Output of a DFT surrogate for real and hypothetical materials (not simulated directly).

crystal & symmetry & system & method & κL,c [W/m·K] \\
\hline
KMgAs & P4/nmm & at T = 300 K & ML-r2SCAN & 2.02 \\
Cs2CuH3 & P6_3/mmc & at T = 300 K & ML-r2SCAN+rVV10 & 1.37 \\
CsNdGe2Sb2S4 & R-3m & at T = 300 K & ML-r2SCAN+rVV10 & 0.55 \\
RbAuS & Cmcm & at T = 300 K & ML-r2SCAN+rVV10 & 1.41 \\
La2GeBr2 & P-3m1 & at 300 K & ML-r2SCAN+rVV10 & 1.07 \\
SrCa5Te6 & C2/m & at T = 300 K & ML-r2SCAN & 6.9 \\
La3NSe3 & Pnma & at 300 K & ML-r2SCAN & 1.14 \\
MgAl2Te3Se & P-1 & at T = 300 K & ML-r2SCAN+rVV10 & 3.9 \\
La2CrInO6 & P2_1/c & at T = 300 K & ML-r2SCAN+U & 4.9 \\
Cs2NaCoF6 & I-4m2 & at T = 300 K & ML-r2SCAN+U & 1.25 \\
K3Nd3Al3VO13 & P21 & at 300 K & ML-r2SCAN+U & 1.67 \\
Cs3BAs2 & C2/c & at 300 K & ML-r2SCAN+rVV10 & 0.42 \\